Rough figures, taken from calculations and perturbed at random

Within approximate HSE06, the N_C-N_i complex in 4H-SiC (P63mc) (remark: N_i can rearrange into a lower defect) is found to have a binding energy at E_F = the conduction band's bottom of 1.62 eV.

Within approximate HSE06, a nearest-neighbor pair of Ta replacing a Zr atom and Mg in place of one Zr atom in m-ZrO2 is found to have a charge-conserving binding energy for Mg_Zr(-2) + Ta_Zr(0) → Mg_Zr–Ta_Zr(-2) of 0.27 eV.